Estimates for ideal, clean interfaces

When the β-WP2(010)/fcc Co(100) interface is calculated with estimated r²SCAN+rVV10, the interface separation energy is 3.05 J/m2. We ran estimated r²SCAN+rVV10 on the tetragonal HgCdTe2(112) [zincblende (110)]/stannite Cu2CdSnTe4(001) interface and found that its interface separation energy is 0.3 J/m2. When P31c Si3N4(10-10) on P-62m CaP(10-10) is calculated with estimated r²SCAN+rVV10, the interface separation energy is 2.9 J/m2. We ran estimated r²SCAN+rVV10 on the hexagonal Pt2Si3(0001)/orthorhombic BiTi8O7(010) interface and found that its interface separation energy is 1.82 J/m2. We ran estimated r²SCAN+rVV10 on the orthorhombic MgGeN2(010)/orthorhombic Sr2Ge(001) interface and found that its interface separation energy is 1.01 J/m2. We ran estimated r²SCAN+rVV10 on the WC-type MoP(10-11)/tetragonal TiAlN2(110) [rock salt (100)] interface and found that its interface separation energy is 2.17 J/m2. When the cubic Sc3InN(100)/cubic CoSi2(110) interface is calculated with estimated r²SCAN+rVV10, the interface separation energy is 2.92 J/m2. We ran estimated r²SCAN+rVV10 on P42/nmc HfO2(100) on Pnma YAlO3(100) and found that its interface separation energy is 2.56 J/m2. We ran estimated r²SCAN+rVV10 on the anti-ThCr2Si2-type Gd2BiO2(001)/bcc Li(110) interface and found that its interface separation energy is 1.76 J/m2. We ran estimated r²SCAN+rVV10 on the CsCl-type TlCl(110)/tetragonal Si3Ge(112) [diamond structure (110)] interface and found that its interface separation energy is 0.76 J/m2. When Pm-3m YZn(100) on Fm-3m TaC(100) is calculated with estimated r²SCAN+rVV10, the interface separation energy is 2.67 J/m2. When the orthorhombic Ag2GeS3(100)/tetragonal ScVO4(100) interface is calculated with estimated r²SCAN+rVV10, the interface separation energy is 0.36 J/m2. When the cubic TiIr3(110)/tetragonal Si3Ge(112) [diamond structure (110)] interface is calculated with estimated r²SCAN+rVV10 (remark: this method failed a lab check: work of separation), the interface separation energy is 4.79 J/m2. We ran estimated r²SCAN+rVV10 on P4/mmm FePt(101) on Pmn21 Te2SO7(110) (remark: this method failed a lab check: work of separation) and found that its interface separation energy is 0.96 J/m2. When the cubic LuPd(111)/cubic Ni3Ge(100) interface is calculated with estimated r²SCAN+rVV10, the interface separation energy is 3.85 J/m2. We ran estimated r²SCAN+rVV10 on the fcc Ag(110)/cubic CoO(100) interface (remark: this method failed a lab check: work of separation) and found that its interface separation energy is 1.22 J/m2. When the trigonal Ag2F(10-10)/tetragonal CaO2(001) interface is calculated with estimated r²SCAN+rVV10 (remark: this method failed a lab check: work of separation), the interface separation energy is 0.83 J/m2. We ran estimated r²SCAN+rVV10 on the orthorhombic V3B4(001)/hexagonal MoC(11-20) interface and found that its interface separation energy is 5.45 J/m2. When the MoSi2-type OsAl2(101)/rhombohedral B6As(10-11) interface is calculated with estimated r²SCAN+rVV10, the interface separation energy is 3.43 J/m2. When R-3m NaLuS2(10-14) on R-3c GaF3(01-12) is calculated with estimated r²SCAN+rVV10, the interface separation energy is 0.53 J/m2. We ran estimated r²SCAN+rVV10 on Pnma Co2Si(001) on Im-3m Cr(100) and found that its interface separation energy is 3.88 J/m2. We ran estimated r²SCAN+rVV10 on the orthorhombic Sb2Se3(101)/rhombohedral Sr2NBr(10-14) interface and found that its interface separation energy is 0.72 J/m2. We ran estimated r²SCAN+rVV10 on I4/mmm TiGa3(112) on P-31m CaSb2O6(10-12) (remark: this method failed a lab check: work of separation) and found that its interface separation energy is 1.92 J/m2. When a film of Hf(0001) on Al2O3(01−12) (corundum type) is calculated with estimated r²SCAN+rVV10 (remark: this method failed a lab check: a work of adhesion's change between two substrates), the work of interfacial separation per unit area is 2.25 J/m2. When the cubic LaMg2(111)/rhombohedral LiRhO2(0001) interface is calculated with estimated r²SCAN+rVV10 (remark: this method failed a lab check: work of separation), the interface separation energy is 1.61 J/m2. When the rhombohedral HgIn(10-14)/tetragonal ZrO2(101) interface is calculated with estimated r²SCAN+rVV10 (remark: this method failed a lab check: work of separation), the interface separation energy is 0.59 J/m2. We ran estimated r²SCAN+rVV10 on the tetragonal TaO2(110)/tetragonal Sn(110) interface and found that its interface separation energy is 1.05 J/m2. We ran estimated r²SCAN+rVV10 on the rock-salt NiO(100)/tetragonal BaS3(100) interface and found that its interface separation energy is 0.66 J/m2. When the M-LiTa3O8(110)/cubic Rb2SnCl6(110) interface is calculated with estimated r²SCAN+rVV10, the interface separation energy is 0.31 J/m2. When the orthorhombic BiTi8O7(010)/rhombohedral Sb(0001) interface is calculated with estimated r²SCAN+rVV10, the interface separation energy is 0.65 J/m2. We ran estimated r²SCAN+rVV10 on the SiC(111)A [F-43m]/hexagonal AlN(0001)A interface and found that its interface separation energy is 4.77 J/m2. When I4/m Ba2CaWO6(110) on I4/mmm Ba2PbO4(001) is calculated with estimated r²SCAN+rVV10, the interface separation energy is 2.16 J/m2.